Machine-learning estimates, not calculations

At the ML-predicted r2SCAN+rVV10 level, Fm-3m ZrN(100) on P-31m CdAs2O6(10-10) (remark: this method failed a lab check: work of separation) shows a work of separation of 3.51 J/m².
At the ML-predicted r2SCAN+rVV10 level, R-3m HgIn(01-12) on R-3m As(0001) shows a work of separation of 0.57 J/m².
According to ML-predicted r2SCAN+rVV10, body-centered tetragonal In(001) with a cubic BaNbO3(100) overlayer has a work of separation of 0.96 J/m².
According to ML-predicted r2SCAN+rVV10, cubic HfW2(110) with a bcc Cs(110) overlayer has a work of separation of 1 J/m².
According to ML-predicted r2SCAN+rVV10, Re(0001) on a Sr2TiO4(001) (K2NiF4 structure) substrate (remark: this method failed a lab check: a work of adhesion's change between two substrates) has a work of separation of 1.09 J/m².
At the ML-predicted r2SCAN+rVV10 level, I-42d MgGeAs2(100) on P-3m1 CaMg2N2(0001) shows a work of separation of 1.27 J/m².
At the ML-predicted r2SCAN+rVV10 level, Be(0001) on a MoN(10−11) (δ-MoN structure) substrate (remark: this method has passed no lab check, and failed one on pairs that react) shows a work of separation of 3.39 J/m².
According to ML-predicted r2SCAN+rVV10, bcc Nb(110) with a tetragonal Ta2Si(211) overlayer has a work of separation of 4.43 J/m².
At the ML-predicted r2SCAN+rVV10 level, orthorhombic Bi2GeO5(100) with a trigonal CaSb2O6(10-12) overlayer shows a work of separation of 1.28 J/m².
According to ML-predicted r2SCAN+rVV10, hexagonal BaAg5(0001) with a tetragonal Nb5Si3(110) overlayer has a work of separation of 2.54 J/m².
At the ML-predicted r2SCAN+rVV10 level, Ca(111) on a Sr-terminated SrZrO3(101) (orthorhombic perovskite structure) substrate (remark: this method failed a lab check: a work of adhesion's change between two substrates) shows a work of separation of 0.93 J/m².
According to ML-predicted r2SCAN+rVV10, antiperovskite Na3OCl(110) with a cubic TiRu(110) overlayer (remark: this method failed a lab check: work of separation) has a work of separation of 1.45 J/m².
At the ML-predicted r2SCAN+rVV10 level, tetragonal ZrS(001) with a cubic Nb3Ge(111) overlayer shows a work of separation of 1.99 J/m².
At the ML-predicted r2SCAN+rVV10 level, rock-salt PaAs(100) with a C49 ZrSi2(010) overlayer shows a work of separation of 2.34 J/m².
According to ML-predicted r2SCAN+rVV10, orthorhombic Sr3P4(010) with a D022 NbGa3(112) overlayer (remark: this method failed a lab check: work of separation) has a work of separation of 1.24 J/m².
According to ML-predicted r2SCAN+rVV10, cubic Cu3NbSe4(100) with a tetragonal SrWO4(001) overlayer has a work of separation of 0.62 J/m².